# Neural-network predictions (not simulated directly)

With ML-r2SCAN, we obtain for Cu2PdZr in Pmmn, orthorhombic a plasma energy ħω_p of 4.1 eV.
Calculations on the H_i defect in AgIn3P2Se2 in P-4m2, tetragonal with ML-HSE06 (remark: further charges may be stable) yield an ε(+/0) − Ev of 0.9 eV.
Calculations on TlAg3TiSe4 in P42/mmc with ML-r2SCAN+rVV10 yield a mh of 0.8 m_0.
With an ML model of the study of a defect (r2SCAN, against HSE06's band edges), we obtain for the Zn_i defect in sillenite Bi12GeO20 (remark: further charges may be stable) a defect formation enthalpy at mid-gap EF under the growth conditions most favourable to the defect of 1.5 eV.
Calculations on the V_As defect in As4Ga3Sc in Cm, monoclinic with ML-r2SCAN with HSE06 band edges (remark: further charges may be stable) yield an ε(+/0) − Ev of 0.8 eV.
With ML-r2SCAN+rVV10, we obtain for RbN3 (100) [I4/mcm] on top of AlN (10-10) [P6_3mc] (remark: this method failed a lab check) an interfacial work of separation of 0.9 J m-2.
Calculations on Si0.79Ca0.21O0.716N0.716 glass with ML-r2SCAN+rVV10 (remark: a learned potential made the glass) yield a density (d) of 2.8 g cm⁻³.
With ML-HSE06, we obtain for an AsNb9O25(2 0 -1) slab in C2, monoclinic (from the bulk band edges) an ionization energy of 8.9 eV.
With ML-rev-vdW-DF2, we obtain for a Se2Zr3(0 0 1) slab in I4/mmm, tetragonal an E_vac − EF of 4.2 eV.
With ML-r2SCAN+rVV10 with HSE06 band edges, we obtain for ZrS3 (001) [P2_1/m] grown on CeO2 (110) [Fm-3m] a VBO (ZrS3 − CeO2) of -0.7 eV.
With ML-r2SCAN, we obtain for Al2Ga2GeO8 in C2/m, monoclinic a mh of 4 m_0.
Calculations on NiGe/InGaP2 (110) with ML-r2SCAN yield an energy per unit interface area of 1.0 J m-2.
Calculations on Hf5Te2Tl2 in I4/mmm, tetragonal with ML-r2SCAN+rVV10 yield a plasma energy ħω_p of 2.9 eV.
With ML-r2SCAN+rVV10, we obtain for Sn (100) deposited on rock salt-type BaO (110) (remark: this method failed a lab check) an interfacial work of separation of 1.1 J m-2.
Calculations on the Cl_S defect in SZn in P6_3mc, hexagonal with ML-r2SCAN with HSE06 band edges (remark: further charges may be stable) yield an ε(+/0) − Ev of 3.4 eV.
With ML-r2SCAN with HSE06 band edges, we obtain for Ti5Si3/CdS (10-10) (remark: this method failed a lab check) a barrier height ΦBn of 0.1 eV.
Calculations on CaLi2MgSe6Y2 in P-1, triclinic with ML-r2SCAN+rVV10, without spin-orbit coupling, averaged at 300 K, over all directions yield an average hole effective mass of 0.8 m_0.
Calculations on the V_N defect in N4Zr3 in I-43d, cubic with ML-r2SCAN with HSE06 band edges (remark: further charges may be stable) yield an ε(+/0) − Ev of 1.5 eV.
Calculations on SrSnO3/CaZr0.5Ge0.5O3, (001) orientation, at the in-plane lattice constant of CaTi0.75Ge0.25O3 with an ML model of a dielectric-dependent hybrid+SOC (remark: this method failed a lab check) yield a VBO (SrSnO3 − CaZr0.5Ge0.5O3) of -0.2 eV.
With ML-r2SCAN, we obtain for GeIr2O5 in P-1, triclinic an estimated band-gap energy of 0.4 eV.
With ML-r2SCAN, we obtain for an AuCu4Zn(2 0 -1) slab in C2/m, monoclinic an E_vac − EF of 4.6 eV.
Calculations on Be3PoTe2 in Cmc2_1, orthorhombic with ML-r2SCAN+rVV10 yield a mh of 0.5 m_0.
With an ML model of a learned potential, we obtain for 86.9SiO2·4.7Sc2O3·8.4TiO2 glass a mass per unit volume of 2.3 g cm⁻³.
With ML-r2SCAN, we obtain for O5Sn3Te in P2_1, monoclinic a bulk modulus B of 76 GPa.